ML-r2SCAN predicts that an isolated Nb solute atom in Ir (Fm-3m) has a solution energy referenced to the solute's elemental chemical potential of -2.17 eV.